# A fitted model's guesses for real and hypothetical materials

We ran ML-DFT-HSE06 on Cr6Si6S7O14 in P1 and found that its static k value is 6.9.

When tetragonal Cd2TeS in P-4m2, no. 115 is calculated with ML-r²SCAN and r²SCAN+rVV10, the static k value is 10.1.

We ran ML-DFT-r2SCAN on SrTeO4 in P21/c and found that its static k value is 10.5.

We ran ML-r²SCANh on rhombohedral Cu2MgSiO6 in R-3m, no. 166 and found that its static k value is 14.6.